ML-r²SCAN with hybrid band edges gives amorphous Dy0.5Sc0.5O0.91N0.39 deposited on 4H-SiC (remark: a learned potential made the glass; this method failed a lab check; 4f levels left out) a conduction-edge offset (Dy0.5Sc0.5O0.91N0.39 relative to 4H-SiC) of -0.08 eV.